Neural-network predictions for known or invented materials (not calculations)

ML-r²SCAN run on Nb5W5N4Cl4O2 [P3m1, #156] finished: shear modulus μ = 37 GPa
ML-r²SCAN run on Th3GePON [R3m, #160] finished: shear modulus μ = 59 GPa
ML-r²SCAN run on ScZr5Rh6 [Cmmm, #65] finished: shear modulus μ = 30 GPa
ML-GGA-PBEsol run on Ga3Pb [Pm-3m, #221] finished: shear modulus μ = 7 GPa
ML-r²SCAN run on La2Al2Pb3 [Cmmm, #65] finished: shear modulus μ = 27 GPa
ML-r²SCAN run on BaMg2Au [Cmcm, #63] finished: shear modulus μ = 18 GPa
ML-r²SCAN run on MgTi6ThC10 [Pm, #6] finished: shear modulus μ = 115 GPa
ML-r²SCAN run on Nb3V8Al [P3m1] finished: shear modulus μ = 40 GPa
ML-r²SCAN run on CdCu4HgGe2Se4S4 [P-1, #2] finished: shear modulus μ = 24 GPa
ML-r²SCAN+rVV10 run on Ba2CdP2 [Ibam, #72] finished: shear modulus μ = 21 GPa
ML-r²SCAN+rVV10 run on Li4ZnP2 [I212121] finished: shear modulus μ = 44 GPa
ML-r²SCAN+U run on Y14Zr7MnZn2O38 [I-42m] finished: shear modulus μ = 62 GPa
ML-r²SCAN run on V3W2Si3C [P63/mcm] finished: shear modulus μ = 138 GPa
ML-r²SCAN+rVV10 run on Mg2BeTe3 [Cmc2_1, #36] finished: shear modulus μ = 19 GPa
ML-r²SCAN run on SrAlZn8Ga6Ru [R3m] finished: shear modulus μ = 42 GPa
ML-r²SCAN run on Nb9CN8 [P-6m2] finished: shear modulus μ = 215 GPa